ML-r2SCAN+rVV10 with HSE06 band edges predicts that V(110) in contact with rutile-type SiO2(100) has an n-type barrier height of 3.0 eV. ML-r²SCAN gives BaAl2GeS6 (space group P1) a hole effective mass mh* of 2.3 m_e. ML-r2SCAN+rVV10 predicts that a dilute Pd dopant in Bi-II has an enthalpy of dissolution of the solute from its elemental form of 0.2 eV. ML-r2SCAN+rVV10 with HSE06 band edges gives Fm-3m Au(111) on I4/mmm La2O2Te(103) (remark: this method failed a lab check) an n-type barrier height of 1.9 eV. ML-r²SCAN gives an amorphous SiO2/HfO2 gate stack with 75% Te–25% Ce oxide dipole layer (remark: a learned potential made the glass; this method failed a lab check; the HfO2 is largely crystalline) a threshold-voltage change (ΔVTH) of -0.74 V. ML-r2SCAN with HSE06's shift predicts that amorphous B83Ge17 oxide (remark: a learned potential made the glass; this method failed a lab check) has a predicted Tauc band gap of 6.6 eV. ML-r²SCAN predicts that the (100) Ni3Ga surface (space group Fm-3m) has a surface energy per unit area of 2.3 J m⁻². ML-r2SCAN, quasi-harmonic to first order gives FeNi9Ge2 (space group P4/mmm) an αV/3 at room temperature (r2SCAN) of 11 ppm/°C. ML-r2SCAN and HSE06 gives LaDyFeSbO7 (space group Imma) a high-frequency dielectric constant of 4.3. ML-r²SCAN predicts that a-YSiOx (Y:Si = 55:45) (remark: a learned potential made the glass) has a ΔE_form of -3.4 eV per atom. ML-r2SCAN+rVV10 with HSE06 band edges predicts that single-layer SnS contacted by AuAl2(111) (remark: this method failed a lab check) has an n-type barrier height of 0.9 eV. ML-r2SCANh gives Zn4O(VO4)2 (space group P21/c) (remark: without LO-TO splitting) a highest optical phonon frequency at Γ of 972 cm⁻¹. ML-r2SCAN with HSE06 band edges predicts that an AuAl2/GaAs(110) Schottky contact (remark: this method failed a lab check) has an n-type barrier height of 0.7 eV. ML-r²SCAN predicts that Y3PaS5O2 (space group Cmm2) has a high-frequency dielectric constant of 6.7. an ML model of the study of adsorption in HSE06+D4 (starting from r2SCAN's structures) predicts that the (0001) Li2SrTiO4 surface (space group P3121) has a HSE06-D4 adsorption energy of H2O of -1.1 eV. ML-r²SCAN gives the (001) surface of Mg2ScN2H (space group P21/m) a surface energy per unit area of 0.6 J m⁻².